# Learned estimates of DFT results

ML-r²SCAN gives Mn6Nb6Al9Sn2 (#129) a bulk modulus of 115 GPa. ML-GGA-PBEsol gives NpRh2Ge2 (#139) a phonon-limited resistivity at 300 K of 39.6 μΩ cm. ML-r2SCAN+rVV10 predicts that melt-quenched amorphous SiN0.493 (2.422 g/cm3) (remark: a learned potential made the glass) has a Young's modulus of 148 GPa. ML-r2SCAN+U predicts that monoclinic lithium manganese sulfate (temp. 300 K) has an isotopically pure lattice thermal conductivity of 2.26 W/(m K). ML-r²SCAN gives the AuCu3–Si (111) interface, with segregated Ca an interface energy of 0.31 J/m². ML-r2SCAN+rVV10 predicts that Ag2ZnGeTeSe3 (#8) (remark: without LO-TO splitting) has a top optical phonon of 265 cm-1. ML-r²SCAN gives ordered K0.5Na0.5Li2HfF8(100) surface (#82) a surface energy of 0.33 J/m2. ML-r²SCAN predicts that Fr2HgO2 (#139) has a shear modulus of 8.2 GPa. ML-r2SCAN+rVV10 with HSE06 band edges predicts that monolayer GaTe in contact with graphite (remark: this method failed a lab check) has an electron barrier of 1.05 eV. ML-HSE06 predicts that ordered Cs0.25Rb0.75Au(0001) surface (#166) (from the bulk band edges) has an ionization energy of 2.64 eV. ML-r²SCAN gives the (332) surface of Os3Ge4Bi3 (Im-3m) a surface energy of 1.02 J/m2. ML-r²SCAN gives LaIn2Bi2Te (#15) a phonon-limited resistivity at 300 K of 65 μΩ cm. ML-r2SCAN+rVV10 predicts that the cubic LaPd3 (110)/tetragonal GeO2 (100) interface (remark: this method failed a lab check) has a work of separation of 1.57 J/m². ML-r²SCAN gives the ZrC–InP (100) interface an interface energy of 0.15 J/m². ML-r²SCAN predicts that ZrZnV3 (#63) has a plasma frequency of 2.27 eV. ML-HSE06 + spin-orbit coupling gives the InAs/Hg0.3125Mg0.6875S0.5Te0.5 heterojunction (substrate: GaSb(001)) (remark: this method failed a lab check) an electron barrier from the first layer into the second of 0.81 eV. ML-HSE06 gives melt-quenched amorphous Te-Se-Si-Sb (24 at.% Se, 19 at.% Si and 9 at.% Sb, balance Te) (remark: a learned potential made the glass) a predicted gap without tail states of 1.78 eV. ML-r2SCAN, quasi-harmonic to first order predicts that ordered GaFeSi0.5Ge0.5O5 (#62) has a mean linear thermal expansion at 300 K by r2SCAN of 4.5 10⁻⁶/K. ML-r2SCAN+rVV10 gives KAgCeBr6 (#163) (remark: without LO-TO splitting) a top optical phonon of 207 cm-1. ML-r²SCAN predicts that Ta3Nb2V (Immm) has a plasma frequency of 4.63 eV. ML-r2SCAN+rVV10 predicts that amorphous Si74La15Al11 oxynitride with 48% N (remark: a learned potential made the glass) has a density of 3.53 g/cm³. ML-r²SCAN gives the neutral point defect Va_Ba in BaAu3GaS4 (#61) (Ba-rich conditions) a defect formation energy of 7.13 eV. ML-r²SCAN gives In2CrO6 (#15) an electronic permittivity by r2SCAN of 4.59. ML-HSE06 + spin-orbit coupling gives the Ga0.75In0.25As/In0.25Al0.1875Ga0.5625As heterojunction (substrate: In0.875Al0.125As(001)) (remark: this method failed a lab check) a hole barrier from the first layer into the second of 0.10 eV.